Ni₂InS₃ (I4̄2m) by ML-PBEsol + SOC -> electron-phonon resistivity at 300 K 79 μΩ cm
amorphous Si65P35 oxide by ML-r²SCAN+rVV10 (remark: a learned potential made the glass) -> modulus of elasticity in tension 60 GPa
Ba₈ScHf₃Ta₄O₂₄(1 1 1) slab (Pm3̄m) by ML-DFT-r2SCAN -> surface energy γ 1.46 J/m2
Nb₂NiIr₃(101̄0) slab (P6₃/mmc) by an ML model of the study of adsorption in HSE06 (starting from r²SCAN+rVV10's structures) -> adsorption energy E_ads of O at the HSE06 level -1.92 eV
SNa₂(1 0 0) slab (I4/mmm) by ML-DFT-r2SCAN -> surface energy γ 0.41 J/m2
melt-quenched amorphous Ta₂O₅-Y₂O₃ (30 mol% Y₂O₃, balance Ta₂O₅) by ML-r²SCAN with HSE06's shift (remark: a learned potential made the glass; this method failed a lab check) -> estimated Tauc gap 4.82 eV
Zr in Au at 900 K by ML-DFT-r2SCAN -> segregation free energy at grain boundaries (ΔF_seg) -0.18 eV
single-layer SnSe₂ on a Td-WTe₂ electrode by ML-r²SCAN+rVV10 -> work of separation without relaxation 0.25 J/m2
Zn₂(ScO₃)(OH) (P2₁) by ML-DFT-r2SCAN -> high-frequency dielectric constant 3.55
BaSn0.5Ge0.5O3/PbHf0.25Sn0.75O3 on SrTiO3(001) by an ML model of a dielectric-dependent hybrid + SOC (remark: this method failed a lab check) -> conduction band offset (second layer relative to the first layer) 2.15 eV
Sc₂Au₃Sn₂ (R3m), Au interstitial migration, path: the easiest by ML-r²SCAN on a learned potential's paths -> migration energy ΔE_m 0.47 eV
AgS₃Te₄ (R3̄m) by ML-r²SCAN+rVV10 -> modulus of rigidity 12.2 GPa
NaLaPdO₃ (C2/m), temp. 300 K by ML-DFT-r2SCAN -> isotopically pure lattice thermal conductivity 4.1 W m-1 K-1
Nb₄Mo₂S₃As₃ (C2/c) by ML-DFT-r2SCAN -> enthalpy of formation -0.82 eV atom⁻¹
Ba4La5GaBi12Sb (Pm) by ML-r²SCAN+rVV10 -> bulk elastic modulus 42.4 GPa
3C-SiC (100) covered by Ru₂Si by ML-DFT-r2SCAN -> interfacial energy γ 1.61 J/m2
Ba8SrB6N12 (Pm-3m) by ML-DFT-HSE06 -> estimated band gap E_g 3.16 eV
lanthanum (P6₃/mmc), dilute Si impurity by ML-r²SCAN+rVV10 -> solution energy relative to the elemental solute -1.01 eV
Ti₂ZrB₂(1 1 1) slab (P4/mbm) by ML-DFT-r2SCAN -> surface energy γ 2.55 J/m2
Cs4CuV5O15Cl (P4) by ML-r²SCAN and HSE06 -> high-frequency dielectric constant 3.18
Sc₃Al₄Ni₆(101̄3) slab (P3̄m1) by ML-RPBE -> RPBE ΔE_ads(*H) -0.75 eV
In (101) on Ta-terminated Ta₂AlC (0001) by ML-r²SCAN+rVV10 (remark: this method failed a lab check) -> interface separation energy 3.16 J/m2
melt-quenched amorphous Zn₀.₇₉B₀.₂₁OxNy (N/(N+O) = 0.38) by ML-r²SCAN with HSE06's shift (remark: a learned potential made the glass; this method failed a lab check) -> estimated Tauc gap 2.48 eV
YSm₂N₃ (C2/m) by ML-DFT-r2SCAN -> enthalpy of formation -1.83 eV atom⁻¹
Ba₇RaTe₄O₄ (P31m) by ML-r²SCAN+rVV10 -> bulk elastic modulus 38.8 GPa
SrZrSi₃O₉ (P6̄c2) by ML-DFT-HSE06 -> estimated band gap E_g 6.51 eV
BaW(BO₃)₂ (R3̄) by ML-DFT-r2SCAN -> effective mass of a hole (m*_h) 5.9 mₑ
Sr₂ZnNbO₆ (P2₁/c) by ML-DFT-r2SCAN (remark: without LO-TO splitting) -> highest-frequency Γ mode without LO–TO splitting 750 cm⁻¹
Al₅C₃N (P6₃mc), point defect S_N by ML-DFT-HSE06 (remark: further charges may be stable) -> (+1/0) level relative to the valence band maximum 1.64 eV
Hf₂O₃S (P2₁) by ML-DFT-r2SCAN -> ion-clamped dielectric constant (r²SCAN) 5.59
Li₂SnHgTe₃Se (I4̄), temp. 300 K by ML-DFT-r2SCAN -> isotopically pure lattice thermal conductivity 1.33 W m-1 K-1
Sr₂Co₂As₂N (C2/m) by ML-DFT-r2SCAN -> Drude plasma frequency 1.95 eV